ML-r²SCAN+rVV10 shifted to the HSE06 gap predicts that C3H6Se2O (space group I41/a) has a Abbe number of 17.0.

ML-r²SCAN shifted to the HSE06 gap gives BiScCa2O6 (space group R3) a Abbe number of 20.6.

ML-r²SCAN shifted to the HSE06 gap gives Li2SiTeO6 (space group R3) a Abbe number of 55.6.

ML-r²SCAN shifted to the HSE06 gap predicts that BaLa6Si3B6O24F2 (space group P3m1) has a Abbe number of 66.